# ML estimates for materials that may not exist

At the ML-r²SCAN+rVV10 level, Bi(0001) on Sr-ended SrSnO3(010) (orthorhombic perovskite structure) (remark: this method failed a lab check) shows a W_sep of 0.37 J/m².